# Machine-learning estimates for real and hypothetical materials

[ML-r²SCAN+rVV10] R-3m LiRhO2(0001)/F-43m CdS(110) (remark: this method failed a lab check): work of separation = 0.59 J/m^2
[ML-r²SCAN+rVV10] Cmcm V2B3(010)/P-42_1m BaS3(001) (remark: this method failed a lab check): work of separation = 3.48 J/m^2
[ML-r²SCAN+rVV10] Fm-3m PaAs(100)/C2/m NbAs2(001), coincidence cell 2 (remark: this method failed a lab check): work of separation = 2.70 J/m^2
[ML-r²SCAN+rVV10] P-3m1 CaMg2N2(0001)/I4_1/a SrZnF4(001) (remark: this method failed a lab check): work of separation = 1.13 J/m^2
[ML-r²SCAN+rVV10] Fm-3m ScB12(110) on Ia-3 Dy2O3(110) (remark: this method failed a lab check): work of separation = 2.43 J/m^2
[ML-r²SCAN+rVV10] I4/mmm In(110)/R-3c Al2O3(0001) (remark: this method failed a lab check): work of separation = 0.83 J/m^2
[ML-r²SCAN+rVV10] Pmmn Ag3Sn(100)/Pnma CuSbS2(001) (remark: this method failed a lab check): work of separation = 0.70 J/m^2
[ML-r²SCAN+rVV10] Fd-3m LaRu2(111)/P4_2/mnm TaO2(100) (remark: this method failed a lab check): work of separation = 1.87 J/m^2
[ML-r²SCAN+rVV10] Fm-3m Ca(100)/Im-3m V(100) (remark: this method failed a lab check): work of separation = 1.60 J/m^2
[ML-r²SCAN+rVV10] Fm-3m SrTe(100)/F-43m GaSb(110) (remark: this method failed a lab check): work of separation = 0.30 J/m^2
[ML-r²SCAN+rVV10] Fm-3m MgSe(100)/P4_2/mnm MoO2(101) (remark: this method failed a lab check): work of separation = 1.18 J/m^2
[ML-r²SCAN+rVV10] Fm-3m CoSi2(111)/P6_3/mmc MoSe2(0001) (remark: this method failed a lab check): work of separation = 0.42 J/m^2
[ML-r²SCAN+rVV10] P-31m Ta2N(0001)/P4_2/mnm TaO2(100) (remark: this method failed a lab check): work of separation = 3.37 J/m^2
[ML-r²SCAN+rVV10] Fm-3m NbC(100)/P2_1/m TaSe3(001) (remark: this method failed a lab check): work of separation = 0.86 J/m^2
[ML-r²SCAN+rVV10] Im-3m V(111)/Pm-3m SrHg(111) (remark: this method failed a lab check): work of separation = 2.32 J/m^2
[ML-r²SCAN+rVV10] I41md NbP(101) on F-43m InAs(110) (remark: this method failed a lab check): work of separation = 1.69 J/m^2
[ML-r²SCAN+rVV10] P-62m Pd2Si(10-10)/Fddd BaAu2P4(001) (remark: this method failed a lab check): work of separation = 2.05 J/m^2
[ML-r²SCAN+rVV10] Fm-3m ScSb(100) on R3c BiAlO3(11-20) (remark: this method failed a lab check): work of separation = 1.56 J/m^2
[ML-r²SCAN+rVV10] I41md NbP(001) on C2/c SrGa4O7(110) (remark: this method failed a lab check): work of separation = 2.58 J/m^2
[ML-r²SCAN+rVV10] Pm-3m TmAu(110)/P6_3/mmc LiO(0001) (remark: this method failed a lab check): work of separation = 6.12 J/m^2
[ML-r²SCAN+rVV10] P6_422 TaSi2(10-10)/Fm-3m NiO(100) (remark: this method failed a lab check): work of separation = 2.44 J/m^2
[ML-r²SCAN+rVV10] P-4m2 AlGaAs2(100) [zincblende (110)] on Pnma Cr3C(010), fit 2 (remark: this method failed a lab check): work of separation = 3.45 J/m^2
[ML-r²SCAN+rVV10] Pmmn Cu3Al(100) on P4/mmm CoPt(101) (remark: this method failed a lab check): work of separation = 3.88 J/m^2
[ML-r²SCAN+rVV10] Cc Cu2SiSe3(010) on Pm-3m VIr3(110) (remark: this method failed a lab check): work of separation = 3.18 J/m^2
[ML-r²SCAN+rVV10] I-4 Cu2ZnGeTe4(001)/Cmm2 V2MoO8(010) (remark: this method failed a lab check): work of separation = 0.85 J/m^2
[ML-r²SCAN+rVV10] Fm-3m Au(100)/Fm-3m LaS(100) (remark: this method failed a lab check): work of separation = 2.03 J/m^2
[ML-r²SCAN+rVV10] Fm-3m AgBr(100)/Cc Cu2SiS3(010) (remark: this method failed a lab check): work of separation = 0.55 J/m^2
[ML-r²SCAN+rVV10] Amm2 KNbO3(100) on P4/nmm AgLaOS(001) (remark: this method failed a lab check): work of separation = 0.80 J/m^2
[ML-r²SCAN+rVV10] Fd-3m ZrMo2(111) on Fm-3m Co2FeAl(111), fit 2 (remark: this method failed a lab check): work of separation = 5.58 J/m^2
[ML-r²SCAN+rVV10] Pnma Ca2Sn(100)/P-4m2 AlBP2(100) [zincblende (110)] (remark: this method failed a lab check): work of separation = 1.36 J/m^2
[ML-r²SCAN+rVV10] Im-3m Nb(110) on Fm-3m KI(100), fit 2 (remark: this method failed a lab check): work of separation = 0.49 J/m^2
[ML-r²SCAN+rVV10] Fm-3m NdSe(100)/Fm-3m Na2O(111) (remark: this method failed a lab check): work of separation = 0.49 J/m^2